{"compound": "Ca3TiCrTe4S3O24", "space_group": "C2/c", "method": "ML-r²SCAN+U and HSE06", "εs": 13.8}
{"compound": "Ag2CdGeS4", "space_group": "Pmn21", "method": "ML-r2SCAN", "εs": 9.3}
{"compound": "NiZnMg2O4", "space_group": "P2/m, #10", "method": "ML-r²SCAN+U and HSE06", "εs": 12.2}
{"compound": "CdSbF7", "space_group": "C2/c, #15", "method": "ML-r2SCAN", "εs": 5.97}
{"compound": "Ti2Tl4HClO6", "space_group": "C2/m", "method": "ML-r2SCAN", "εs": 27.6}
{"compound": "W6ZnO12", "space_group": "R-3, #148", "method": "ML-r²SCANh", "εs": 13.6}
{"compound": "Zn3MnAs4S10", "space_group": "C2/m, #12", "method": "ML-r²SCAN+rVV10 and HSE06", "εs": 16.4}
{"compound": "CsUO2(NO3)3", "space_group": "R-3c", "method": "ML-r2SCAN", "εs": 4.77}
{"compound": "Be2Ca3Ge10As2P16", "space_group": "P1, #1", "method": "ML-r2SCAN", "εs": 17.4}
{"compound": "GaBa3O4F", "space_group": "I4/mcm, #140", "method": "ML-r2SCAN", "εs": 23.4}
{"compound": "NbLi4KO5", "space_group": "P-1, #2", "method": "ML-r²SCAN0", "εs": 10.7}
{"compound": "GdSeBr", "space_group": "C2/m", "method": "ML-r²SCAN and r²SCAN+rVV10", "εs": 10.2}
{"compound": "BiNi2Mg2Y3O12", "space_group": "P1, #1", "method": "ML-r²SCAN+U+rVV10 and HSE06", "εs": 15.7}
{"compound": "NiLiOF2", "space_group": "P21/c, #14", "method": "ML-r²SCAN+U+rVV10 and HSE06", "εs": 8.0}
{"compound": "CuNaCl3", "space_group": "P-1, #2", "method": "ML-r²SCAN+U+rVV10 and HSE06", "εs": 6.33}
{"compound": "CuFeO2", "space_group": "R-3m", "method": "ML-r²SCAN+U and PBEsol+U", "εs": 17.4}
{"compound": "CsYZnS3", "space_group": "P1", "method": "ML-r²SCAN and r²SCAN+rVV10", "εs": 10.3}
{"compound": "C13H15FN2O3", "space_group": "P-1, #2", "method": "ML-r²SCAN and r²SCAN+rVV10", "εs": 3.91}
{"compound": "ordered Ba0.5Ca0.5AlSiN3", "space_group": "P1, #1", "method": "ML-r2SCAN", "εs": 13.3}
{"compound": "dittmarite-type KMnPO4·H2O", "method": "ML-r²SCAN+U and HSE06", "εs": 7.7}
{"compound": "KSbSeS", "space_group": "P-1", "method": "ML-r²SCAN and r²SCAN+rVV10", "εs": 14.8}
{"compound": "BiLaCaSrO6", "space_group": "P21, #4", "method": "ML-r²SCANh", "εs": 18.3}
{"compound": "KC3ON4H", "space_group": "P21/c, #14", "method": "ML-r2SCAN", "εs": 4.74}
{"compound": "AgVS2O8", "space_group": "R-3, #148", "method": "ML-r²SCAN+U and PBEsol+U", "εs": 13.1}
{"compound": "ScNdTeO6", "space_group": "P-31c, #163", "method": "ML-r2SCAN", "εs": 14.3}
{"compound": "Tl2SeF4", "space_group": "I4/mmm", "method": "ML-HSEsol", "εs": 19.9}
{"compound": "Pb9Sn2Se3O17", "space_group": "P1, #1", "method": "ML-r²SCAN, with HSE06's ε∞", "εs": 23.1}
{"compound": "Ga3O7P", "space_group": "R3m, #160", "method": "ML-r2SCAN", "εs": 9.1}
{"compound": "TiLaO3F", "space_group": "C2/m, #12", "method": "ML-r²SCAN and HSE06", "εs": 22.5}
{"compound": "Ag12Y3LaAs8Se32", "space_group": "P-1, #2", "method": "ML-r2SCAN", "εs": 14.4}
{"compound": "Sr2BaSb2", "space_group": "P-3m1, #164", "method": "ML-r²SCAN and r²SCAN+rVV10", "εs": 12.9}
{"compound": "Cs2SrGeO4", "space_group": "P-1", "method": "ML-r²SCAN and r²SCAN+rVV10", "εs": 9.8}